Estimates from a network trained on simulations for known or invented materials.

Compound & Space group & Theory & Conduction-band spin-splitting coefficient α [eV Å] \\
\hline
K$_{2}$P$_{2}$O$_{5}$Br$_{2}$ & C2/c, no. 15 & ML-r2SCAN+SOC & 0.0000 \\
BaCa3In6O13 & P1 & ML-r2SCAN+SOC & 0.0607 \\